# Learned estimates of DFT results for known or invented materials

We ran ML-DFT-r2SCAN on SrYSi4N7 (space group P6_3mc, hexagonal) and found that its distance to the next conduction band is 0.26 eV.
We ran ML-DFT-r2SCAN on Li8Ga2As2S3 (space group Pmma) and found that its distance to the next conduction band is 0.09 eV.
When C14H9BrN2O2 (space group P2_1, monoclinic) is calculated with ML-r²SCAN+rVV10, the distance to the next conduction band is 0.00 eV.
We ran ML-DFT-r2SCAN on Ba6B10O21 (space group P-1) and found that its distance to the next conduction band is 0.50 eV.
When lanthanum indium oxide (La3In5O12) (space group Ia-3d, cubic) is calculated with ML-DFT-r2SCAN, the distance to the next conduction band is 1.33 eV.
When RbP4O6At (space group P6/mmm) is calculated with ML-r²SCAN+rVV10, the distance to the next conduction band is 0.13 eV.
We ran ML-DFT-r2SCAN on titanium tantalum oxide (Ti2Ta2O9) (space group Cmcm, orthorhombic) and found that its distance to the next conduction band is 0.10 eV.
When Ca3V2H4Si2O8 (space group P-1, triclinic) is calculated with ML-DFT-r2SCAN, the distance to the next conduction band is 0.15 eV.
When Mg2SiSe4 (space group I-42m, tetragonal) is calculated with ML-r²SCAN+rVV10, the distance to the next conduction band is 0.55 eV.
We ran ML-DFT-r2SCAN on SrGa2GeO6 (space group C2/c, monoclinic) and found that its distance to the next conduction band is 2.34 eV.
When ordered Sr2Si0.5Ge0.5Se4 (space group Pnma, orthorhombic) is calculated with ML-r²SCAN+rVV10, the distance to the next conduction band is 0.03 eV.
We ran ML-DFT-r2SCAN on barium rhodium zirconium oxide (Ba4Rh2ZrO9) (space group P321, trigonal) and found that its distance to the next conduction band is 0.00 eV.
When Y6In5Rh5O24 (space group Ia-3d) is calculated with ML-DFT-r2SCAN, the distance to the next conduction band is 0.08 eV.
When Rb4Zr2GaAgS8 (space group Amm2, orthorhombic) is calculated with ML-DFT-r2SCAN, the distance to the next conduction band is 0.05 eV.
We ran ML-r²SCAN+rVV10 on HfS2Cl2 (space group C2/m, monoclinic) and found that its distance to the next conduction band is 0.66 eV.
We ran ML-r²SCAN+rVV10 on Ni2OIF (space group Cmme, orthorhombic) and found that its distance to the next conduction band is 0.16 eV.